Co<sub>3</sub>FeInMn<sub>7</sub>Ti<sub>3</sub> (No. 21) was studied in ML-r²SCAN, where its estimated energy band gap equals 0.00 eV. Within ML-r²SCAN, Li5BiO5 (C2/m) is found to have a static dielectric constant κ of 15.8. The (11-20) surface of DyScHg7Pd4S (R3m) was studied in ML-r²SCAN, where its work function φ equals 4.26 eV. Gd2IrHg (Fm-3m) was studied in ML-r²SCAN+rVV10, where its estimated energy band gap equals 0.00 eV. SnRu<sub>2</sub>Mg (No. 123) was studied in ML-r²SCAN, where its incompressibility equals 171 GPa. Within ML-r²SCAN+rVV10, the (310) surface of BiInSe (C2/m) is found to have an E<sub>surf</sub> of 0.41 J m⁻². a W<sub>2</sub>V<sub>3</sub>Sb(001) slab (No. 129) was studied in ML-r²SCAN+rVV10, where its work function φ equals 4.63 eV. Ni(111) on Zr-ended CaZrO3(010) (orthorhombic perovskite structure) was studied in ML-r²SCAN+rVV10 with HSE06 band edges, where its n-type barrier height equals 2.45 eV. Within ML-r²SCAN+rVV10, the Ta (110)–WC-terminated W<sub>2</sub>C (110) interface (remark: this method failed a lab check) is found to have a work of separation (WoS) of 5.22 J m⁻². amorphous Si69Mg31 oxide was studied in ML-r²SCAN (remark: a learned potential made the glass), where its estimated E<sub>g</sub> (with band tails) equals 4.39 eV. Within ML-HSE06 with spin–orbit coupling, the In<sub>0.1875</sub>Ga<sub>0.8125</sub>As<sub>0.3125</sub>Sb<sub>0.6875</sub>–InAs<sub>0.875</sub>P<sub>0.125</sub> heterointerface on GaAs(001) (remark: this method failed a lab check) is found to have a conduction band step from In<sub>0.1875</sub>Ga<sub>0.8125</sub>As<sub>0.3125</sub>Sb<sub>0.6875</sub> to InAs<sub>0.875</sub>P<sub>0.125</sub> of -0.59 eV. Ca<sub>4</sub>ZrSi<sub>4</sub>O<sub>14</sub>·5H<sub>2</sub>O (No. 1) was studied in ML-r²SCANh, where its formation enthalpy equals -2.44 eV per atom. A neutral carbon vacancy defect (VC) in C<sub>12</sub>H<sub>14</sub>CaN<sub>4</sub>O<sub>8</sub> (No. 15) (in the carbon-rich limit) was studied in ML-r²SCAN, where its defect formation energy equals 0.57 eV. Within ML-r²SCAN+rVV10 with HSE06 band edges, ZrSiTe/1L-BiOCl (remark: this method failed a lab check) is found to have an n-type barrier height of 0.21 eV. the β-Al<sub>0.75</sub>In<sub>0.25</sub>GaO<sub>3</sub>–β-Al<sub>0.5</sub>Ga<sub>1.5</sub>O<sub>3</sub> heterointerface on β-Al<sub>0.75</sub>In<sub>0.5</sub>Ga<sub>0.75</sub>O<sub>3</sub>(−201) was studied in an ML model of a dielectric-dependent hybrid with spin–orbit coupling (remark: this method failed a lab check), where its conduction band step from β-Al<sub>0.75</sub>In<sub>0.25</sub>GaO<sub>3</sub> to β-Al<sub>0.5</sub>Ga<sub>1.5</sub>O<sub>3</sub> equals -0.23 eV. Y2Ni2In3 (C2/m) was studied in ML-r²SCAN, where its incompressibility equals 87 GPa. Br on Se's site in ZnSe (P63mc) was studied in ML-HSE (remark: further charges may be stable), where its E(+/0) - E<sub>VBM</sub> equals 2.47 eV. Within ML-r²SCAN+rVV10, amorphous Si64Fe25Ti11 oxide (remark: a learned potential made the glass) is found to have a formation energy E<sub>f</sub> of -2.83 eV per atom. Fm-3m HfB12(111) on C2/m As2Te3(100) was studied in ML-r²SCAN+rVV10 with HSE06 band edges (remark: this method failed a lab check), where its n-type barrier height equals 0.36 eV. Within ML-r²SCAN+rVV10, a C<sub>8</sub>H<sub>11</sub>FeO<sub>5</sub>(011) slab (No. 11) is found to have an IP of 5.72 eV. Fm-3m PbF2(110) on I-42d CdGeAs2(101) was studied in ML-r²SCAN+rVV10 with HSE06 band edges, where its valence band step from CdGeAs<sub>2</sub> to PbF<sub>2</sub> equals -2.92 eV. A cerium substitutional on gallium (CeGa) in ordered In<sub>1.5</sub>Ga<sub>0.5</sub>S<sub>3</sub> (No. 206) was studied in ML-r²SCAN with HSE06 band edges (remark: further charges may be stable), where its E(+/0) - E<sub>VBM</sub> equals 1.07 eV. amorphous As56La37Al7 oxide was studied in an ML model of a learned potential, where its mass per unit volume equals 4.73 g/cm3. Within ML-r²SCAN, quasi-harmonic to first order, Sn<sub>2</sub>RhCa<sub>2</sub> (No. 12) is found to have a direction-averaged linear expansion coefficient α<sub>L</sub>(300 K) computed with the r2SCAN functional of 13.9 ppm/K. A silicon substitutional on gallium (SiGa) in GaN (No. 186) was studied in ML-HSE (remark: further charges may be stable), where its E(+/0) - E<sub>VBM</sub> equals 3.19 eV. Cs<sub>4</sub>CI<sub>2</sub>NClO (No. 12) was studied in ML-G0W0 with spin-orbit coupling, where its estimated energy band gap equals 6.72 eV. Within ML-r²SCAN, AuZr (No. 81) is found to have a bare plasma frequency ω<sub>pl</sub> of 2.37 eV. Within ML-r²SCAN, SrVO<sub>3</sub> in contact with CdZnTe<sub>2</sub> (110) is found to have an interfacial energy σ of 0.11 J m⁻². Within ML-r²SCAN+rVV10, a Se(01-12) slab (No. 148) is found to have an E<sub>surf</sub> of 0.19 J m⁻². Within ML-r²SCAN+rVV10 with HSE06 band edges, F-43m CdSe (110) on a P4<sub>2</sub>/ncm AuI (001) substrate is found to have a valence band step from AuI to CdSe of -0.71 eV. A nitrogen substitutional on oxygen (N<sub>O</sub>) in VMgBiO<sub>5</sub> (No. 14) was studied in ML-r²SCAN with HSE06 band edges (remark: further charges may be stable), where its E(0/-) - E<sub>VBM</sub> equals 1.70 eV. CoI<sub>2</sub> (2L) was studied in ML-r²SCAN+rVV10 (remark: this method failed a lab check), where its interlayer separation energy equals 0.217 J m⁻².